interface of In0.5Ga0.5As0.0625Sb0.9375 with InGaSb (In content 62.5%), strained to GaSb (001) by ML-HSE06+SOC (remark: this method failed a lab check) → valence-band offset (In0.5Ga0.5As0.0625Sb0.9375 minus In0.625Ga0.375Sb) -0.1 eV
Fr2 O4 Rb1 Ta1 (space group F222, No. 22) by ML-r2SCAN+rVV10 → m_e* 0.4 m₀
Ag3 Bi2 Cs2 Rb1 (space group R-3m, No. 166), Ag_Cs by ML-r2SCAN+rVV10 with HSE06 band edges (remark: further charges may be stable) → (0/+) level relative to the valence band maximum 0.0 eV
CaF2(110)/Ga(010) interface by ML-r2SCAN+rVV10 with HSE06 band edges → Schottky barrier height for electrons 4.2 eV